Rough figures, taken from calculations and perturbed at random

Task: estimate the approximate HSE06 result for H$_{\mathrm{i}}$-S$_{\mathrm{O}}$ in monoclinic gallium sesquioxide (remark: at or just beyond a band edge in HSE06).
Answer: E$_{CBM}$ - E(+/-) -1.26 eV

Q: What does approximate HSE06 give for Na$_{\mathrm{Ca}}$-La$_{\mathrm{Ca}}$ in fluorite calcium difluoride?
A: The E$_{CBM}$ - E(+/0) is 8.61 eV.